ML-r2SCAN gives potassium in tungsten at 750 K a free energy of grain boundary segregation of -2.7 eV.

ML-r²SCAN with HSE06 band edges gives a S atom occupying a P lattice site (S<sub>P</sub>) in beryllium diphosphide (space group No. 15) (remark: further charges may be stable) a (1+/0) level relative to the valence band maximum of 0.9 eV.

ML-r2SCAN predicts that melt-quenched amorphous Al<sub>18.2</sub>Zn<sub>16.9</sub>B<sub>8.2</sub>O<sub>56.6</sub> (remark: a learned potential made the glass) has a static k value of 9.

ML-r2SCAN predicts that a dilute Ti solute in palladium has an enthalpy of dissolution of the solute from its elemental form of -3.2 eV.

ML-HSE06 predicts that the (20-1) surface of LaPbO (space group C2/m) (from the bulk band edges) has an ionization potential (IP) of 3.8 eV.

ML-r2SCAN predicts that Ba<sub>2</sub>Hf<sub>3</sub>O<sub>8</sub> (space group No. 12) has an average electron effective mass of 0.9 m₀.

ML-r2SCAN predicts that BaRu<sub>2</sub>Ge<sub>2</sub> (space group No. 139) has a predicted E<sub>gap</sub> of 0.0 eV.

ML-r2SCAN gives Mn<sub>2</sub>AlSi<sub>2</sub> (space group No. 164) a direction-averaged coefficient of linear thermal expansion (CLTE) at 300 K of 11 10⁻⁶/K.

ML-r²SCAN+rVV10 on a learned potential's paths predicts that Mg migration by the interstitial mechanism in MgHgTe2 (space group Pmc21) (charge: 2, path: the easiest) has a migration barrier E<sub>m</sub> of 0.5 eV.

ML-r²SCAN+rVV10 predicts that melt-quenched amorphous tin-tellurium-selenium (16 at.% Sn, 31 at.% Te and 53 at.% Se) (remark: a learned potential made the glass) has a mass per unit volume of 5.0 g cm⁻³.

ML-r²SCAN+rVV10 predicts that C<sub>9</sub>H<sub>6</sub>N<sub>2</sub>OS<sub>2</sub> (space group No. 2) has a shear modulus μ of 6 GPa.

ML-r2SCAN gives Au<sub>3</sub>Zn/3C-SiC(100) an interface energy E<sub>int</sub> of 1.1 J/m².

ML-r²SCAN+rVV10 predicts that Pd(111) on an IrSi(010) substrate (remark: this method failed a lab check) has a W<sub>sep</sub> of 4.1 J/m².

ML-r2SCAN gives ZnTiSiO<sub>5</sub> (space group No. 9) (at 300 K) a κ<sub>lat</sub> without phonon-isotope scattering of 3 W/(m·K).

ML-r2SCAN gives Pb<sub>2</sub>(SeO<sub>4</sub>)F<sub>2</sub> (space group No. 15) (remark: without LO-TO splitting) a top zone-centre optical mode of 853 cm^-1.

ML-r²SCAN with HSE06 band edges predicts that a Ga atom occupying a Zn lattice site (Ga<sub>Zn</sub>) in Ruddlesden-Popper K<sub>3</sub>Zn<sub>2</sub>F<sub>7</sub> (in the growth that favours it most) (remark: further charges may be stable) has a midgap formation energy of -0.4 eV.

ML-r²SCAN+rVV10 predicts that a (001)-oriented TlAlSe<sub>2</sub> surface (space group No. 15) has an ionization potential (IP) of 5.6 eV.

ML-r²SCAN+rVV10 gives the (130) surface of Sn3BO (space group Cmcm) a work function Φ of 4.3 eV.

ML-r²SCAN+rVV10 with HSE06 band edges predicts that MoTe<sub>2</sub> monolayer on an Au(100) electrode (remark: this method failed a lab check) has an electron Schottky barrier of 0.7 eV.

ML-r2SCAN gives SnP<sub>3</sub>/Si(110) an interface energy E<sub>int</sub> of 0.5 J/m².

ML-r2SCAN predicts that Sc4SO5 (space group R-3) has an average electron effective mass of 1.3 m₀.

ML-r²SCAN+rVV10 predicts that C<sub>10</sub>H<sub>18</sub>BN<sub>2</sub>O<sub>8</sub> (space group No. 14) has a formation energy per atom of -0.6 eV atom⁻¹.

ML-r²SCAN+rVV10 with HSE06 band edges predicts that a hexagonal Tc(10-10)/trigonal MgO<sub>2</sub>H<sub>2</sub>(0001) stack (remark: this method failed a lab check) has an electron Schottky barrier of 2.6 eV.

ML-r2SCAN gives LaIrIn<sub>2</sub> (space group No. 63) an ω<sub>p</sub> of 3.8 eV.

ML-r²SCAN+rVV10 gives a tetragonal WB(001)/NaCl-type NdTe(100) stack (remark: this method failed a lab check) a W<sub>sep</sub> of 1.9 J/m².

ML-r²SCAN+rVV10 gives C<sub>14</sub>H<sub>12</sub>O<sub>8</sub>SZn (space group No. 13) a predicted E<sub>gap</sub> of 3.4 eV.

ML-RPBE gives a (01-12)-oriented V<sub>2</sub>Cr<sub>2</sub>C<sub>3</sub> surface (space group No. 166) an oxygen adsorption energy calculated with the RPBE functional of -0.7 eV.

an ML model of a learned potential gives melt-quenched amorphous aluminum-antimony-tellurium-sulfur (8 at.% Al, 18 at.% Sb, 69 at.% Te and 5 at.% S) a density (d) of 5.6 g cm⁻³.

ML-r²SCAN+rVV10 predicts that melt-quenched amorphous aluminum-silicon-selenium (19 at.% Al, 67 at.% Si and 14 at.% Se) (remark: a learned potential made the glass) has a tensile modulus of 87 GPa.

ML-r²SCAN+rVV10 with HSE06 band edges gives Ti on Ge's site in GeO (space group Pca21) (remark: further charges may be stable) a (0/1-) level relative to the valence band maximum of 1.9 eV.

ML-r²SCAN with HSE06's shift gives melt-quenched amorphous Al<sub>15.5</sub>Hf<sub>15.2</sub>La<sub>6.3</sub>O<sub>63</sub> (remark: a learned potential made the glass; this method failed a lab check) a predicted Tauc-plot optical bandgap of 5.8 eV.

ML-r2SCAN gives In4Ge2C3N2 (space group R-3m) a B<sub>0</sub> of 126 GPa.